AlTi$_{4}$N$_{3}$ (0001) (P6$_{3}$/mmc) contact on GaS$_{2}$H (100) (Pnma) / ML-r²SCAN+rVV10 with HSE06 band edges (remark: this method failed a lab check) / Schottky barrier height for electrons: 1.08 eV
amorphous Ge30Si8Se62 / ML-r²SCAN+rVV10 (remark: a learned potential made the glass) / mass density: 4.14 g/cm³